Machine-learning estimates (not first-principles results).

amorphous Si73Al22Mg5 oxide; ML-r²SCAN (remark: a learned potential made the glass); formation energy -2.9 eV/atom
Y<sub>15.6</sub>Al<sub>12.8</sub>Sc<sub>11.6</sub>O<sub>60</sub> glass; ML-r²SCAN (remark: a learned potential made the glass); formation energy -3.5 eV/atom
SbSe glass (atomic ratio Sb:Se = 43:57); ML-r²SCAN+D3 (remark: a learned potential made the glass); formation energy -0.2 eV/atom
amorphous Si53Sb26Ta21 oxide; ML-r²SCAN (remark: a learned potential made the glass); formation energy -2.7 eV/atom
amorphous Si58Ta32Al10 oxide; ML-r²SCAN (remark: a learned potential made the glass); formation energy -2.9 eV/atom
Sr<sub>30.5</sub>Ge<sub>9.5</sub>Ta<sub>3</sub>O<sub>57</sub> glass; ML-r²SCAN (remark: a learned potential made the glass); formation energy -2.9 eV/atom
non-crystalline S79As12Ga9; ML-r²SCAN+D3 (remark: a learned potential made the glass); formation energy -0.1 eV/atom
Al<sub>18.4</sub>Mg<sub>10.8</sub>Si<sub>8.4</sub>Ti<sub>2.4</sub>O<sub>60</sub> glass; ML-r²SCAN (remark: a learned potential made the glass); formation energy -3.0 eV/atom
Si–Mg–O–N glass (23 at.% Si, 17.3 at.% Mg, 52.5 at.% O and 7.2 at.% N); ML-r²SCAN (remark: a learned potential made the glass); formation energy -2.7 eV/atom
Mg–Si–O–N glass (25.3 at.% Mg, 19.9 at.% Si, 33.9 at.% O and 20.8 at.% N); ML-r²SCAN (remark: a learned potential made the glass); formation energy -2.2 eV/atom
Al<sub>22.9</sub>Y<sub>10.7</sub>Ta<sub>4.6</sub>O<sub>61.8</sub> glass; ML-r²SCAN (remark: a learned potential made the glass); formation energy -3.3 eV/atom
Si<sub>25.2</sub>Y<sub>4.9</sub>La<sub>2.8</sub>Sc<sub>2.1</sub>O<sub>65</sub> glass; ML-r²SCAN (remark: a learned potential made the glass); formation energy -3.1 eV/atom